All results below come from a machine-learned surrogate that estimates what the named method would give; none is a calculation or measurement. Some random noise has been added.

ML-predicted r²SCAN+rVV10 relaxed adhesion energy (work per area to split the interface, minimized over which surface keeps the impurity) for the Pb(001)-on-TaN-terminated TaN(11$\bar{2}$1) (ε-TaN structure) interface carrying 1.3e15 Cl atoms per square centimetre (remark: this method has passed no lab check, and failed one on pairs that react): 1.7 J m-2.
For the binding energy (positive if they attract) (between neutral defects) for W substituting for Ga adjacent to Pd substituting for Ga in beta-Ga2O3 (C2/m, No. 12), the ML-predicted HSE06 hybrid DFT value is 0.82 eV.
For a selenium–germanium defect pair (Se_As–Ge_B) in cubic BAs, the ML-predicted HSE06 hybrid DFT binding energy (positive if they attract) (between neutral defects) is about 0.40 eV.
The ML-predicted r²SCAN+rVV10 result for the relaxed interfacial work of separation of a layer of Bi(0001) on a substrate of Al$_2$O$_3$(0001) (corundum structure) with 2.2 atoms of Ti per square nanometre sandwiched between them (remark: this method failed a lab check: a work of adhesion's change between two substrates) is 1.1 J m-2.
Within ML-predicted r2SCAN meta-GGA, the solute segregation energy (energy with the dopant at its preferred interface site less that with it in the semiconductor) for the a-Ga$_{0.7}$La$_{0.3}$O$_{1.5}$/Si(001) interface with a single Zn interstitial (remark: an idealized interface; a learned potential made the glass) comes to -2.51 eV.
In the ML-predicted HSE06 hybrid DFT description of Mn on Ge's site next to Pd on Ge's site in diamond-cubic Ge (Fd-3m), the binding energy E_b (energy released on pairing) for neutral pair from neutral constituents is 0.78 eV.
Based on ML-predicted r2SCAN meta-GGA, the separation energy per unit area (after relaxation, impurity kept on the side that minimizes the energy) for Nb$_2$C(01$\bar{1}$2) (anti-CdI2 type) coated with Au(001), with Mn impurities at 4.3e14 cm⁻² at the boundary (remark: not checked against measurements) is estimated at 2.99 J m-2.
For a system consisting of molybdenum at a substitutional site paired with magnesium at a substitutional site (Mo_Ge–Mg_Ge) in diamond-cubic germanium (Fd-3m), the ML-predicted HSE06 hybrid DFT binding energy (positive if they attract) (between neutral defects) is 1.22 eV.
We consider Ga on Si's site next to Na on Si's site in zinc-blende SiGe (F-43m, an ordered alloy), for which the ML-predicted HSE06 hybrid DFT complex binding energy (> 0 is attractive) for neutral pair from neutral constituents is 0.8 eV.
For reference, the ML-predicted r2SCAN meta-GGA segregation energy (energy change on moving the dopant from inside the semiconductor to its most stable interface site) for substitutional Si at the interface between a-Ga$_2$O$_3$ and Ge(001) (remark: an idealized interface; a learned potential made the glass) is -2.2 eV.
Result for the (v_Zn + Pd_Zn) complex in wurtzite ZnO (P6_3mc, No. 186), ML-predicted HSE06 hybrid DFT level, complex binding energy (neutral defects, positive = bound): about 2.56 eV.
Next is the Nb-F pair (Nb_Si–Fᵢ) in zinc-blende Si₀.₅Ge₀.₅ (F4̄3m, No. 216, ordered alloy structure), where ML-predicted HSE06 hybrid DFT puts the pair binding energy (neutral defects, isolated defects minus complex) at about 2.0 eV.
For the interfacial work of separation of Li$_2$O(110) (antifluorite type) covered first with S at 2/3 monolayer coverage and then with Au(001) (remark: this method failed a lab check: a work of adhesion's change between two substrates), ML-predicted r²SCAN+rVV10 yields 0.9 J m-2.
We report the ML-predicted HSE06 hybrid DFT binding energy (positive if they attract) (between neutral defects) for the chlorine–indium complex (Cl_O–In_Ce) in ceria (CeO2) as 1.6 eV.
